germanium disulphide (Fdd2), fluorine-for-sulfur substitution; ML-HSE06 (remark: further charges may be stable); trap level E_t − E_v (+/0) 1.85 eV
BeSiAsSb (Cc), arsenic vacancy; ML-DD-RSH-CAM (remark: further charges may be stable); trap level E_t − E_v (+/0) 0.42 eV